formula; method; remark; Φ_Bn [eV]
F-43m gallium arsenide (111)B with a Fd-3m TiW (100) [bcc (100)] overlayer; ML-r2SCAN+rVV10 with HSE06 band edges; this method failed a lab check; 0.86
Fm-3m rubidium sulfide (110) with an I4/mmm tungsten disilicide (001) overlayer; ML-r2SCAN+rVV10 with HSE06 band edges; this method failed a lab check; 0.76
Pnma tungsten trioxide (100) with a R-3m Ti5Al2C3 (0001) overlayer; ML-r2SCAN+rVV10 with HSE06 band edges; this method failed a lab check; -0.26
R3c silver thioarsenite (11-20) with a Fm-3m copper (111) overlayer; ML-r2SCAN+rVV10 with HSE06 band edges; this method failed a lab check; 1.03
I4/mcm potassium azide (100) with a Fm-3m platinum (111) overlayer; ML-r2SCAN+rVV10 with HSE06 band edges; this method failed a lab check; 3.22
R3m IGZO (11-20) with a Pm-3m HoHg (111) overlayer; ML-r2SCAN+rVV10 with HSE06 band edges; "this method failed a lab check; 4f levels left out"; -0.20
F-43m boron phosphide (110) with an Im-3m tantalum (110) overlayer; ML-r2SCAN+rVV10 with HSE06 band edges; this method failed a lab check; 1.03
P2_1/m zirconium triselenide (001) with a Pmn2_1 tungsten ditelluride (001) overlayer; ML-r2SCAN+rVV10 with HSE06 band edges; this method failed a lab check; 0.24
F-43m ScNiSb (110) with a Cmmm Nb5B6 (010) overlayer; ML-r2SCAN+rVV10 with HSE06 band edges; this method failed a lab check; 0.28
R-3m NaHoS2 (0001) with a R-3m SrSn2As2 (0001) overlayer; ML-r2SCAN+rVV10 with HSE06 band edges; "this method failed a lab check; 4f levels left out"; 1.78
Pnma strontium carbonate (101) with a P-6m2 tungsten mononitride (10-12) overlayer; ML-r2SCAN+rVV10 with HSE06 band edges; this method failed a lab check; 2.00
I4_1/a niobium dioxide (100) with an Im-3m niobium (110) overlayer; ML-r2SCAN+rVV10 with HSE06 band edges; this method failed a lab check; 0.42